Within ML-DD-RSH-CAM, a Vac_P center in As3 Hg1 K4 P1 Si1 [P63] (remark: further charges may be stable) is found to have a charge-state transition level (0/−1) referenced to the VBM of 1.43 eV.
A Pa_Al center in Al1 N1 O1 Zn1 [Pmc21] was studied in ML-r²SCAN with HSE06 band edges (remark: further charges may be stable), where its charge-state transition level (0/−1) referenced to the VBM equals 3.76 eV.
A Li_Bi center in Ag1 Bi2 Fr5 [R-3m] was studied in ML-HSE06 (remark: further charges may be stable), where its charge-state transition level (0/−1) referenced to the VBM equals 0.71 eV.
Within ML-HSE06, I on Se's site in Tl2HfSe3 [P21/m] (remark: further charges may be stable) is found to have a charge-state transition level (0/−1) referenced to the VBM of 1.18 eV.
Within ML-HSE06, a N_O center in Fe1 O4 Sn1 Zn1 [Imma] (remark: further charges may be stable) is found to have a charge-state transition level (0/−1) referenced to the VBM of 0.82 eV.
Within ML-HSE06, a Fe_Hf center in Hf1 S3 Sn1 [Pnma] (remark: further charges may be stable) is found to have a charge-state transition level (0/−1) referenced to the VBM of 0.00 eV.
A Vac_F center in B1 Ba1 F2 Ga1 O3 [P-62c] was studied in ML-HSE06 (remark: further charges may be stable), where its charge-state transition level (0/−1) referenced to the VBM equals 5.55 eV.
Within ML-r²SCAN with HSE06 band edges, P on S's site in Cu2MgSiS4 [Pmn21] (remark: further charges may be stable) is found to have a charge-state transition level (0/−1) referenced to the VBM of 0.99 eV.
A F_Te center in B3 BeTe was studied in ML-r²SCAN with HSE06 band edges (remark: further charges may be stable), where its charge-state transition level (0/−1) referenced to the VBM equals 1.96 eV.
A Mg_Ga center in B1 Ga7 N8 [Cm] was studied in ML-HSE06 (remark: further charges may be stable), where its charge-state transition level (0/−1) referenced to the VBM equals 0.42 eV.
Within ML-r²SCAN with HSE06 band edges, a N_S center in CuAu-ordered CuAlS2 (remark: further charges may be stable) is found to have a charge-state transition level (0/−1) referenced to the VBM of 0.80 eV.
A Vac_Au center in Au1 Br1 Li1 S3 [P212121] was studied in ML-HSE06 (remark: further charges may be stable), where its charge-state transition level (0/−1) referenced to the VBM equals 0.97 eV.